P$\bar{6}$m2 WC (11$\bar{2}$0) deposited on C2/c Ta$_2$O$_5$ (110) by ML-r2SCAN+rVV10 with HSE06 band edges (remark: this method failed a lab check) → p-type Schottky barrier 3.71 eV